tetragonal InAsS4 (I-4, no. 82), chromium atom occupying an indium lattice site by ML-HSE06 (remark: further charges may be stable) → transition level ε(+1/0) measured from the VBM 0.51 eV